Approximate values from a learned model for known or invented materials:

With ML-DFT-r2SCAN, we obtain for WMoO2S2 (Pmc21) a high-frequency dielectric constant ε∞ (r2SCAN) of 9.6.

With ML-DFT-r2SCAN, we obtain for KAuCO3 (Ibca) a high-frequency dielectric constant ε∞ (r2SCAN) of 3.15.

With ML-DFT-r2SCAN, we obtain for chalcopyrite BeGeN2 a high-frequency dielectric constant ε∞ of 4.99.

With ML-DFT-r2SCAN, we obtain for GdLu2Al5O12 (P-3m1) a high-frequency dielectric constant ε∞ (r2SCAN) of 3.54.

Calculations on Pu4ZrO10 (R-3m) with ML-r2SCAN and HSE06 yield a high-frequency dielectric constant ε∞ of 5.12.

With ML-DFT-HSE06, we obtain for GdLuS3 (R-3) a high-frequency dielectric constant ε∞ of 5.57.

With ML-DFT-r2SCAN, we obtain for Cs2ErTmS4O16 (Pm) a high-frequency dielectric constant ε∞ of 2.61.

Calculations on In9Ga4BiP12 (R3) with ML-r2SCAN and r2SCAN+rVV10 yield a high-frequency dielectric constant ε∞ of 10.6.

With ML-DFT-r2SCAN, we obtain for Li4Ca3Si2N6 (C2/c) a high-frequency dielectric constant ε∞ (r2SCAN) of 4.62.

With ML-DFT-HSE06, we obtain for Mg3CaCoO6 (R-3c) a high-frequency dielectric constant ε∞ of 4.37.

With ML-DFT-HSE06, we obtain for Tl2Cr2US6 (C2/m) a high-frequency dielectric constant ε∞ of 7.56.

With ML-DFT-HSE06, we obtain for NiAl2SeS3 (P1) a high-frequency dielectric constant ε∞ of 5.48.